Surrogate-model predictions

rock-salt LaBi(100) on top of hexagonal ZnO(101̄0) by ML-r2SCAN+rVV10 (remark: this method failed a lab check: work of separation) => separation work 1.2 J/m2
hexagonal Mg(101̄0) on top of hexagonal LiPd(0001) by ML-r2SCAN+rVV10 => separation work 2.7 J/m2
WC-type ZrTe(112̄0) on top of cubic K₂PdCl₆(111) by ML-r2SCAN+rVV10 (remark: this method failed a lab check: work of separation) => separation work 1.8 J/m2
orthorhombic Mo₂C(101) on top of orthorhombic InS(101) by ML-r2SCAN+rVV10 (remark: this method failed a lab check: work of separation) => separation work 2.4 J/m2
cubic CdTe(111)A on top of rhombohedral RbTmO₂(0001) by ML-r2SCAN+rVV10 => separation work 0.2 J/m2
R-3m Sb2Te2Se(0001) on Ibam SiS2(100) by ML-r2SCAN+rVV10 => separation work 0.1 J/m2
CuZn(110) in contact with B-terminated HfB₂(0001) by ML-r2SCAN+rVV10 (remark: this method has passed no lab check, and failed one on pairs that react) => ideal work of separation (W_sep) 3.4 J/m2
P4/mmm Sr2Nb5O9(001) on P63/mmc Pt2B(10-10) by ML-r2SCAN+rVV10 => separation work 1.9 J/m2
orthorhombic KO(110) on top of tetragonal ZnSnP₂(110) by ML-r2SCAN+rVV10 => separation work 0.7 J/m2
Fm-3m Li3Sb(111) on R-3m RbLuSe2(10-14) by ML-r2SCAN+rVV10 => separation work 0.6 J/m2
cubic ScB₁₂(100) on top of antiperovskite K₃OI(100) by ML-r2SCAN+rVV10 (remark: this method failed a lab check: work of separation) => separation work 2.3 J/m2
bcc Nb(110) on top of hexagonal MgTe(112̄0) by ML-r2SCAN+rVV10 (remark: this method failed a lab check: work of separation) => separation work 1.5 J/m2